A fitted model's guesses for materials that may not exist (not simulated directly):

ML-r²SCAN+rVV10 run on amorphous Al-doped Ta2O5 (20 cation % Al) (remark: a learned potential made the glass) finished: formation energy = -3.0 eV/atom
ML-DFT-r2SCAN run on Sr4Rh2TiO9 (P321, No. 150), temperature: 300 finished: mean lattice thermal conductivity with one isotope of each element at 300 K by the Boltzmann equation in r2SCAN = 2.8 W/(m K)
ML-DFT-r2SCAN run on Ta6C5 (C2/m, No. 12), (1 3 1) surface plane finished: surface energy = 1.9 J/m²
ML-r²SCAN+rVV10 run on Im-3m W(100) on P-3m1 MgCl2(0001) (remark: this method failed a lab check) finished: work of separation = 0.4 J/m²
ML-HSE06 + spin-orbit coupling run on In0.4375Al0.1875Ga0.375P–GaAsP (P content 50%) heterointerface, strained to GaSb (001) (remark: this method failed a lab check) finished: electron barrier from the first layer into the second = -0.3 eV
ML-r²SCAN+rVV10 run on amorphous germanium-tellurium-selenium (37 at.% Ge, 27 at.% Te and 36 at.% Se) (remark: a learned potential made the glass) finished: formation energy = -0.1 eV/atom
ML-DFT-r2SCAN run on aluminum-cobalt-boron glass (49 at.% Al, 45 at.% Co and 6 at.% B) (remark: a learned potential made the glass) finished: formation energy = -0.2 eV/atom
ML-DFT-r2SCAN run on Y2(CN2)NCl (Cmmm, No. 65) finished: hole mass = 1.3 m_e
ML-r²SCAN with HSE06 band edges run on Zr3Au on zinc oxide (10-10) (remark: this method failed a lab check) finished: electron barrier = -0.3 eV
ML-DFT-r2SCAN run on crystalline tungsten mononitride in contact with amorphous silica (remark: a learned potential made the glass) finished: unrelaxed work of separation = 1.1 J/m²
ML-DFT-HSE06 run on Cs2In2Ni2Sn4Hg3 (Ama2, No. 40) finished: predicted band gap = 0.0 eV
ML-r²SCAN+rVV10 run on amorphous La-Ta-K-O (cation ratio La:Ta:K = 63:31:6) (remark: a learned potential made the glass) finished: density = 6.8 g/cm³
ML-DFT-r2SCAN run on Li3Au7 (Cmmm, No. 65), (2 0 1) surface plane finished: work function = 4.3 eV
ML-DFT-r2SCAN run on K3Cu3P2 (R-3m, No. 166) finished: mean lattice thermal conductivity with one isotope of each element at 300 K by the Boltzmann equation in r2SCAN = 1.1 W/(m K)
ML-r²SCAN+rVV10 run on 1L h-BN contacted by PtTe finished: unrelaxed work of separation = 0.3 J/m²
ML-r²SCAN+U and HSE06 run on Ni2BiSb2Au4F30 (I-42d) finished: electronic permittivity = 2.6
ML-DFT-r2SCAN run on Ca7Ge(BO3)6 (R-3, No. 148) finished: static permittivity = 10
ML-DFT-r2SCAN run on Lu2O2Se (lutetium oxyselenide) (P63/mmc, No. 194), O/Se site exchange, charge: 0 finished: energy to exchange two nearby atoms = 4.2 eV
ML-r²SCAN+rVV10 run on amorphous Al74Y9Si9La8 oxynitride with 84% N (remark: a learned potential made the glass) finished: formation energy = -1.7 eV/atom
ML-r²SCAN+rVV10 run on amorphous Sc-Ti-Nb-Ta-O (cation ratio Sc:Ti:Nb:Ta = 58:27:9:6) (remark: a learned potential made the glass) finished: Young's modulus = 128 GPa
ML-r²SCAN+rVV10 run on TlPbI2Cl (Cmcm, No. 63), at 300 K finished: isotopically pure lattice thermal conductivity = 0.5 W/(m K)
ML-r²SCAN+rVV10 run on SnTi2O6 (I41/amd), (103) surface finished: ionization potential = 7.6 eV
ML-DFT-r2SCAN run on Cu3AuZn3 (P-1, No. 2) finished: bulk modulus = 135 GPa
ML-r²SCAN with HSE06 band edges run on La2ZnS4 (Pnma, No. 62), point defect S_Zn, in the growth that favours it most (remark: further charges may be stable) finished: formation energy with Fermi level in mid gap = 0.9 eV
ML-r²SCAN+rVV10 run on Mg3In2Cl8 (C2/m, No. 12), (1 3 1) surface plane finished: surface energy = 0.2 J/m²
ML-r²SCAN, quasi-harmonic to first order run on FeCo2Ga3 (Pmma, No. 51) finished: mean linear thermal expansion at 300 K by r2SCAN = 14 10⁻⁶/K
ML-HSE06 + spin-orbit coupling run on aluminum arsenide–In0.75Ga0.25As0.5P0.5 heterointerface, strained to InP (001) (remark: this method failed a lab check) finished: electron barrier from the first layer into the second = -0.5 eV
ML-r²SCAN with HSE06 band edges run on GaAs (P63mc), Zn on Ga's site (remark: further charges may be stable) finished: transition level above valence band (0/-1) = 0.0 eV
ML-r²SCAN+rVV10 run on BaNi(SeO3)2 (P21/c, No. 14), (0 0 1) surface plane finished: ionization potential = 5.5 eV
ML-r²SCAN with HSE06 band edges run on Ca2SnO4 (calcium orthostannate) (I4/mmm, No. 139), point defect Sn_i, in the growth that favours it most (remark: further charges may be stable) finished: formation energy with Fermi level in mid gap = 3.0 eV
an ML model of a dielectric-dependent hybrid + spin-orbit coupling run on PbZr0.75Ge0.25O3–strontium zirconate heterointerface, strained to PbSnO3 (001) (remark: this method failed a lab check) finished: hole barrier from the first layer into the second = 1.3 eV
ML-r²SCAN+U run on Sr2FeMoO6 (C2/m) (remark: without LO-TO splitting) finished: top optical phonon = 792 cm⁻¹